# Machine-learning estimates (not first-principles results)

We ran ML-r2SCAN on Sc2BaRh4Ga (P4/mmm) and found that its elastic constant (C13) is 76 GPa.
When NbFeSc2 (P4/mmm) is calculated with ML-r2SCAN, the elastic constant (C13) is 65 GPa.
When Cr2W2V5 (P-1) is calculated with ML-r2SCAN, the elastic constant (C13) is 125 GPa.
We ran ML-r2SCAN+U on MgRuF6 (R-3) and found that its elastic constant (C13) is 26 GPa.
We ran ML-r2SCAN on ZrTiAs (Pnma) and found that its elastic constant (C13) is 78 GPa.
We ran ML-r2SCAN on RhIr40Cu7Ga32 (I-4m2) and found that its elastic constant (C13) is 195 GPa.
When ZnPt9Ti2 (P4/mmm) is calculated with ML-r2SCAN, the elastic constant (C13) is 200 GPa.
We ran ML-r2SCAN on In5Fe2Co4 (P2/m) and found that its elastic constant (C13) is 61 GPa.
We ran ML-r2SCAN on Sb3Se2S (Immm) and found that its elastic constant (C13) is 32 GPa.
We ran ML-r2SCAN on Zn5AgPt4 (P4/mmm) and found that its elastic constant (C13) is 150 GPa.
When Rh2SbSn3 (Pm) is calculated with ML-r2SCAN, the elastic constant (C13) is 72 GPa.
We ran ML-r2SCAN on NiGaTi2 (P4/mmm) and found that its elastic constant (C13) is 120 GPa.
We ran ML-r2SCAN on ZnNiNb (P-62m) and found that its elastic constant (C13) is 146 GPa.
When SmBi2O4Cl (P4/mmm) is calculated with ML-r2SCAN, the elastic constant (C13) is 34 GPa.
When SnIn3Sr4 (Pmm2) is calculated with ML-r2SCAN, the elastic constant (C13) is 18 GPa.
When TlF4 (C2/m) is calculated with ML-r2SCAN+rVV10, the elastic constant (C13) is 16 GPa.
We ran ML-r2SCAN on Ta3V3B4 (Amm2) and found that its elastic constant (C13) is 153 GPa.
We ran ML-r2SCAN on Y3Sc4H9Ir4 (Cmcm) and found that its elastic constant (C13) is 82 GPa.
When NiSnAl2O6 (R-3) is calculated with ML-r2SCAN+U, the elastic constant (C13) is 107 GPa.
When SnPd2Y (P21/m) is calculated with ML-r2SCAN, the elastic constant (C13) is 86 GPa.
We ran ML-r2SCAN on PtBe4Co (Cmmm) and found that its elastic constant (C13) is 120 GPa.
When Ag5Sr2Ba3As5 (P63/mmc) is calculated with ML-r2SCAN+rVV10, the elastic constant (C13) is 26 GPa.
We ran ML-r2SCAN+rVV10 on K2MnW3O12 (R-3m) and found that its elastic constant (C13) is 55 GPa.
When Ni3Si5P (Imm2) is calculated with ML-r2SCAN, the elastic constant (C13) is 118 GPa.
When C6H10Cu4I4N8O2 (P-1) is calculated with ML-r2SCAN+rVV10, the elastic constant (C13) is 13 GPa.
When Bi2Ga4O (I4/mmm) is calculated with ML-r2SCAN+rVV10, the elastic constant (C13) is 37 GPa.
When Sr3Se2S (P-3m1) is calculated with ML-r2SCAN+rVV10, the elastic constant (C13) is 32 GPa.
We ran ML-r2SCAN+rVV10 on C8H12CrN2O4Se (Pmc21) and found that its elastic constant (C13) is 13 GPa.
When C11F11MgNO7 (P-1) is calculated with ML-r2SCAN+rVV10, the elastic constant (C13) is 11 GPa.
When LiAl3(BO3)4 (R32) is calculated with ML-r2SCAN, the elastic constant (C13) is 89 GPa.
When Pt2ErB2N (I4/mmm) is calculated with ML-r2SCAN, the elastic constant (C13) is 157 GPa.
When AlBSeS2 (Cmc21) is calculated with ML-r2SCAN+rVV10, the elastic constant (C13) is 17 GPa.